Estimates from a network trained on simulations for known or invented materials (not first-principles results).

We ran ML-r2SCAN+rVV10 on monoclinic LaSnS (lanthanum tin sulfide) (Cm, #8) and found that its imaginary part of the interband dielectric function at 0.5 eV is 12.2.